Predictions of a model fitted to DFT for real and hypothetical materials:

We ran ML-PBEsol on Mo2HgH2 (space group P-3m1, trigonal) and found that its bulk modulus is 154 GPa.

When a H_i center in MnP4 (space group P-1, triclinic) is calculated with ML-r2SCAN with HSE06 band edges (remark: further charges may be stable), the transition level above valence band (+1/0) is 0.9 eV.

We ran ML-HSE06 on Nb–S glass (12 at.% Nb and 88 at.% S) (remark: a learned potential made the glass) and found that its predicted gap without tail states is 2.5 eV.

We ran ML-r2SCAN+rVV10 with HSE06 band edges on an In_i center in In15GaO24 (space group R-3, rhombohedral) (remark: further charges may be stable) and found that its transition level above valence band (0/-1) is 3.2 eV.

We ran ML-r2SCAN on Nb2Zn (space group P-3m1) and found that its mean linear thermal expansion at 300 K is 9 ppm/K.

We ran ML-r2SCAN on a NbRh contact on 4H-SiC(000-1) and found that its interface energy is 0.9 J/m².

When an YTe contact on GaN(000-1) is calculated with ML-r2SCAN, the interface energy is 0.4 J/m².

We ran an ML model of the study of adsorption in HSE06 (starting from r2SCAN's structures) on a (0 1 -1)-oriented Hf11VO24 surface (space group P1, triclinic) and found that its adsorption energy of OH by HSE06 is 0.3 eV.